In-doped Ti at 600 K was studied in ML-r²SCAN, where its free energy of segregation to grain boundaries equals -0.23 eV.
H in Mo at 400 K was studied in ML-r²SCAN, where its free energy of segregation to grain boundaries equals -0.94 eV.
Fe-doped Ag at 550 K was studied in ML-r²SCAN, where its free energy of segregation to grain boundaries equals -0.10 eV.
Within ML-r²SCAN, Re-doped Cu at 750 K is found to have a free energy of segregation to grain boundaries of -0.26 eV.
Within ML-r²SCAN, Ca-doped Pt at 600 K is found to have a free energy of segregation to grain boundaries of -0.81 eV.
Zr in Ti at 600 K was studied in ML-r²SCAN, where its free energy of segregation to grain boundaries equals -0.16 eV.
Pd-doped Mo at 800 K was studied in ML-r²SCAN, where its free energy of segregation to grain boundaries equals -1.14 eV.
Mn-doped Al at 500 K was studied in ML-r²SCAN, where its free energy of segregation to grain boundaries equals -0.10 eV.